formula; space group; case; functional; remark; result
La2ScP3PdPt5Rh4; P-4m2; -; ML-DFT (r2SCAN); -; shear modulus G 63 GPa
tetragonal ordered ZnSn0.5Ge0.5Se3; I-42d; -; ML-hybrid DFT (HSE06); -; predicted band gap Eg 2.0 eV
Lu3W gate electrode on HfO2, with 4.5 O/nm² at the interface; -; -; ML-DFT (r2SCAN); a learned potential made the glass; unrelaxed work of separation 4.0 J m-2
rhombohedral MgO3Zr; R-3; -; ML-DFT (r2SCAN); without LO-TO splitting; highest-frequency Γ mode without LO–TO splitting 679 cm^-1
InxGa1−xAs (x = 0.125)/ZnS0.5Se0.125Te0.375 interface grown on Ge(110); -; -; ML-HSE06 with spin–orbit coupling; this method failed a lab check; CBO (ZnS0.5Se0.125Te0.375 − In0.125Ga0.875As) 0.4 eV
orthorhombic Au6Pm5; Cmmm; -; ML-DFT (r2SCAN); -; shear modulus G 20 GPa
Sc2Zn2Ga9CuNi; C2; (20-1) surface; ML-DFT (r2SCAN); -; work function φ 4.3 eV
amorphous La59Si41 oxynitride with 34% N; -; -; an ML model of a learned potential; -; mass density ρm 5.2 g/cm3
LaSn3(100) (Pm-3m) with a MgBr2(0001) (P-3m1) overlayer; -; -; ML-r2SCAN+rVV10; this method failed a lab check; ideal work of separation 0.3 J m-2
Gd3NbO4S3; Pna21; -; ML-hybrid DFT (HSE06); -; high-frequency dielectric constant ε∞ 5.6
amorphous SiO2-Li2O-TiO2 (molar ratio 94.9:2:3.1); -; -; ML-r2SCAN with HSE06's shift; "a learned potential made the glass; this method failed a lab check"; predicted Tauc optical gap 5.4 eV
monoclinic KLuO12Pb5; C2/m; -; ML-DFT (r2SCAN); -; shear modulus G 27 GPa
rhombohedral Ir2Si3; R-3m; -; ML-DFT (r2SCAN); -; Drude plasma energy ħΩ_p 5.8 eV
tetragonal MgPd6Tl; I4mm; -; ML-DFT (r2SCAN); -; Drude plasma energy ħΩ_p 3.9 eV
tetragonal AgGaSe4Si; I-4; (101) surface; ML-r2SCAN+rVV10; -; E_surf 0.5 J m-2
Fd-3m TiW(110) [bcc (110)] on Cc Cu2SiS3(010); -; -; ML-r2SCAN+rVV10 with HSE06 band edges; this method failed a lab check; n-type Schottky barrier height 1.2 eV
triclinic AgNbS4; P1; paired Ag-on-S and S-on-Ag antisites, charge: 0; ML-r2SCAN+rVV10; -; close anti-site pair energy 1.8 eV
tetragonal AsNi; P4/nmm; (111) surface; ML-DFT (r2SCAN); -; H adsorption energy (r2SCAN) 0.0 eV
ZnS(111)A (F-43m) with a Ti5Se4(110) (I4/m) overlayer, fit 2; -; -; ML-r2SCAN+rVV10; this method failed a lab check; ideal work of separation 0.8 J m-2
tetragonal InO4Rb2Tl; I-4; -; ML-DFT (r2SCAN); -; mh* 3.1 m_e
triclinic As4Be8H3KO20; P-1; -; ML-DFT (r2SCAN); -; high-frequency dielectric constant ε∞ 2.7
Ag2GeTe2Se; Cmc21; Sr on Ag's site, in the growth that favours it most; ML-r2SCAN+rVV10 with HSE06 band edges; further charges may be stable; defect formation enthalpy with the Fermi energy at midgap 1.4 eV
CdZn3S4; P-43m; -; ML-DFT (r2SCAN); -; εs 9
Fr3WF8; I-42m; -; ML-r2SCAN+U; -; me* 2.0 m_e
triclinic Al2AsInN2; P-1; N on the In site (N_In); ML-r2SCAN with HSE06 band edges; further charges may be stable; acceptor ionization energy (0/-) 1.2 eV
triclinic Br2Ca2O4Sr3; P-1; -; ML-DFT (r2SCAN); -; E_form -2.8 eV atom⁻¹
AlCo on amorphous ZrO2 with 7 O/nm² between them; -; -; ML-DFT (r2SCAN); "a learned potential made the glass; this method failed a lab check"; effective work function (EWF) 4.0 eV
rhombohedral CsIrTe2; R-3m; (01-15) surface, from the bulk band edges; ML-hybrid DFT (HSE06); -; VBM depth below vacuum 3.9 eV
tetragonal As2Ca4S; I-42d; -; ML-r2SCAN+rVV10; -; E_form -1.7 eV atom⁻¹
Ba3Fe2Te2O10; P1; at 300 K; ML-DFT (r2SCAN); -; phonon thermal conductivity of the isotopically pure crystal 1.3 W m⁻¹ K⁻¹
tetragonal In6LaY; P4/mmm; (102) surface; ML-DFT (r2SCAN); -; work function φ 3.7 eV
tetragonal AgGa5Se8; P-42m; interstitial Ag (Ag_i); ML-hybrid DFT (HSE06); further charges may be stable; charge-state transition level (+/0) referenced to the VBM 1.5 eV